Surrogate-model predictions

crystal, space group, theory, vibrational free energy at 100 K [meV atom⁻¹]
orthorhombic F11Pb3Ta, Cmcm, ML-r2SCAN+rVV10, 38.1
PtS, C2/m, ML-r2SCAN+rVV10, 41.2
triclinic F14PdTl4V2, P1, ML-r2SCAN+U, 35.4
BiB2Se6, P21/c, ML-r2SCAN+rVV10, 36.4
tetragonal BeGeN2, I-42d, ML-r²SCAN, 101.2
ZnP6N12H4, Cmce, ML-r²SCAN, 148.8
SnMoO4, P213, ML-r²SCAN, 59.3
MnTeS, P-6m2, ML-r2SCAN+rVV10, 28.6
Na12Cd2CoCu6S16O8, C2/m, ML-r2SCAN+U, 39.1
triclinic Ag2Li6O8PtSn3, P1, ML-r²SCAN, 57.0
cubic Co23La6, Fm-3m, ML-r²SCAN, 23.9
orthorhombic strontium gallate, Imma, ML-r²SCAN, 61.7